CaGeSiO5 (space group C2/c), Si-site In, optimal growth conditions for forming the defect by ML-r²SCAN with HSE06 band edges (remark: further charges may be stable) => defect formation energy E^f for a mid-gap Fermi level 1.85 eV
Y2MgRuC (space group P4/mmm) by ML-r2SCAN meta-GGA => bare plasma frequency ωpl 3.43 eV
ScIr/GaP(001) stack by ML-r2SCAN meta-GGA => γ_int 0.53 J/m2
amorphous Ge–Sb–Te (26 at.% Ge, 30 at.% Sb and 44 at.% Te) by ML-r2SCAN meta-GGA (remark: a learned potential made the glass) => static dielectric constant 40.5
Mg8Ru3Y3 (space group Immm) by ML-r2SCAN meta-GGA => predicted bandgap energy 0.00 eV
Ag12Cs2S7 (space group P-3) by ML-r2SCAN meta-GGA => CBM effective mass 0.247 mₑ
amorphous SiNbOx (Si:Nb = 63:37) by ML-r²SCAN+rVV10 (remark: a learned potential made the glass) => volumetric mass density 2.94 g/cm³
Co4HoBaO7 (space group Cmc2_1) by ML-r²SCAN+U => CBM effective mass 18.8 mₑ